Approximate values from a learned model for real and hypothetical materials:

At the ML-DFT-r2SCAN level, V_{Al}× in intermetallic LaPd2ZnAl in I-4m2 (Al-rich) shows an E_f of 1.78 eV.
According to ML-r2SCAN+rVV10 with HSE06 band edges, Al(111)/orthorhombic perovskite-type NaTaO3(120) has an electron Schottky barrier of -0.17 eV.
At the ML-DFT-r2SCAN level, Y8PdAu2 in C2/m shows a B_0 of 60 GPa.
At the ML-r2SCAN with HSE06 band edges level, a TaNi2Ga/c-BN(001) Schottky junction (remark: this method failed a lab check) shows an electron Schottky barrier of 3.07 eV.
At the ML-r2SCAN+rVV10 level, cubic TiRe(110)/hexagonal Lu(10-11) (remark: this method failed a lab check) shows a work of separation (WoS) of 3.71 J/m2.
According to ML-r2SCAN+rVV10, Bi(0001)/rutile-type RuO2(100) (remark: this method failed a lab check) has an interfacial cleavage energy of 0.78 J/m2.
According to ML-r2SCAN+rVV10, the (100) facet of zinc beryllium telluride ZnBe3Te4 in P-43m has a surface energy γ of 0.74 J/m2.
According to ML-r2SCAN+rVV10, Cl2F2Rb2Sn in I4/mmm has a hole effective mass m_p* of 0.51 m_0.
At the ML-r2SCAN+rVV10 level, amorphous Zr0.48Sc0.36Hf0.16OxNy (N/(N+O) = 0.46) (remark: a learned potential made the glass) shows an E-modulus of 150 GPa.
At the ML-r2SCAN+rVV10 level, monoclinic Ni3Sn4(100)/hexagonal Tm(0001) (remark: this method failed a lab check) shows a work of separation (WoS) of 3.47 J/m2.
According to ML-DFT-r2SCAN, CrCu21Sn9Ge3 in P4/m has a plasma frequency ω_p of 4.18 eV.
At the ML-r2SCAN+rVV10 level, the europium mercury antimonide EuHg5Sb4 in P-3m1 shows a plasma frequency ω_p of 1.60 eV.